orthorhombic Sb5Nb3O15 in Pnc2 / ML-r²SCAN+rVV10 / effective mass of a hole (m*h): 2.43 m_0
tetragonal Ca4Sb2O in I4/mmm, F_O defect / ML-r²SCAN+rVV10 with HSE06 band edges (remark: further charges may be stable) / (+1/0) defect level above the top of the valence band: 1.54 eV
double perovskite La2ZnTiO6, Zn_Ti defect / ML-HSE (remark: further charges may be stable) / (+1/0) defect level above the top of the valence band: 0.38 eV
C6H9NO4 in P212121, O vacancy / ML-DD-RSH-CAM (remark: further charges may be stable) / acceptor ionization energy (0/-1): 7.24 eV
trigonal Tl3In9Si2Te13 in P3m1, (11-22) surface plane, from the bulk band edges / ML-r²SCAN / ionization energy: 5.02 eV
trigonal Ca2GeTc2TeO14 in P-31c / ML-r²SCAN+U+rVV10 / G: 35.5 GPa
monoclinic SiNb3 in Cc, Nb–Si antisite pair, charge: 0 / ML-r²SCAN / E_f (close antisite pair): 2.40 eV
cubic zinc indium oxide ZnIn2O4 in Fd-3m, Cr_Zn defect / ML-r²SCAN with HSE06 band edges (remark: further charges may be stable) / acceptor ionization energy (0/-1): 3.51 eV
orthorhombic intermetallic Pd3Mn2Ga in Cmc2_1, V_Mn× defect, Mn-rich / ML-r²SCAN / E_f: 1.44 eV
RuAl(110) in contact with TiSi-terminated Ti5Si3(0001) / ML-r²SCAN+rVV10 (remark: this method failed a lab check) / separation work: 3.99 J/m^2
amorphous 69Ta2O5-18Ga2O3-13Nb2O5 (mol%) / ML-r²SCAN (remark: a learned potential made the glass) / dielectric constant κ (static): 16.9
trigonal intermetallic PdNb2Os3 in P-3m1, (10-11) surface plane / ML-r²SCAN / electron work function: 4.31 eV